Estimates, from a fitted model

# ML-estimated thermal conductivity [W/(m K)]; ML-estimated ΔH_f [eV atom⁻¹]; ML-estimated highest zone-centre phonon frequency [cm⁻¹]
Sn2Ru3Te6: 1.94 -0.34 221
WNaSe2: 3.68 -0.76 263
Sr4Sb3: 0.96 -1.1 154
Bi4Fe2Se9: 1.18 -0.34 208
Al2Mn5Sb6: 8.6 -0.21 274
BaSr3As2O: 1.03 -1.8 314
Na0.25SHAg0.75: 0.50 -0.29 1982
CsCaSb: 1.22 -0.9 194
Tl3TaK2Te4Se: 0.319 -0.65 227
Ti0.939P0.0801Mn0.0089O1.972 (I41/amd): 4.92 -3.2 882
MnNa2F4: 2.44 -3.0 502
ZrK2SeBr10: 0.404 -1.2 262
Zn0.97Be0.03Se: 8.7 -0.9 328
Mg0.96Al0.04B2: 99 -0.23 745
Ge0.931V0.019Se: 1.64 -0.29 238
ZnSiSb2: 12.8 -0.06 354